Estimated by a model fitted to DFT

Crystal	Method	Remark	Work of separation W_sep [J m-2]
FePt(101) covered by PdTe2(0001)	surrogate r2SCAN+rVV10	-	1.85
BaS3(001) covered by Nb2B3(010)	surrogate r2SCAN+rVV10	this method failed a lab check: work of separation	2.94
CaS(100) covered by ErAs(100)	surrogate r2SCAN+rVV10	this method failed a lab check: work of separation	1.4
Al(001)/BaO-ended cubic perovskite-type BaSnO3(001) interface	surrogate r2SCAN+rVV10	this method failed a lab check: a work of adhesion's change between two substrates	1.08